Learned estimates of DFT results for materials that may not exist (not calculations):

ML-r²SCAN gives BaMgTeO6 (Cc) a largest electromechanical coupling k_t² of 0.9 %.
ML-r2SCAN+rVV10 and r2SCAN gives CaZn4S5 (P2_13, #198) a largest electromechanical coupling k_t² of 0.8 %.